A fitted model's guesses for real and hypothetical materials.

When monolayer GaTe on Os(10-10) is calculated with ML-r2SCAN+rVV10, the unrelaxed work of separation is 1.6 J/m².
We ran ML-r2SCAN+rVV10 on monolayer PdS2 on Td-MoTe2 and found that its unrelaxed work of separation is 0.3 J/m².
We ran ML-r2SCAN+rVV10 on ML hafnium diselenide contacted by titanium nitride (100) and found that its unrelaxed work of separation is 0.9 J/m².
We ran ML-r2SCAN+rVV10 on ML bismuth oxyiodide contacted by purple plague (111) and found that its unrelaxed work of separation is 0.3 J/m².
When ML MoSSe (S side down) contacted by magnesium(0001) is calculated with ML-r2SCAN+rVV10, the unrelaxed work of separation is 0.7 J/m².
We ran ML-r2SCAN+rVV10 on ML platinum disulfide contacted by iridium(100) and found that its unrelaxed work of separation is 2.2 J/m².
We ran ML-r2SCAN+rVV10 on ML tin monoxide contacted by cobalt(10-10) and found that its unrelaxed work of separation is 1.6 J/m².
When monolayer antimonene on Ru(11-20) is calculated with ML-r2SCAN+rVV10, the unrelaxed work of separation is 4.7 J/m².
We ran ML-r2SCAN+rVV10 on ML lead iodide contacted by palladium(100) and found that its unrelaxed work of separation is 1.6 J/m².
When monolayer α-In2Se3 (tetrahedral In down) on Co(10-10) is calculated with ML-r2SCAN+rVV10, the unrelaxed work of separation is 3.0 J/m².
We ran ML-r2SCAN+rVV10 on ML germanium selenide contacted by tungsten disilicide (110) and found that its unrelaxed work of separation is 1.6 J/m².
When ML WSSe (Se side down) contacted by cobalt(10-10) is calculated with ML-r2SCAN+rVV10, the unrelaxed work of separation is 0.9 J/m².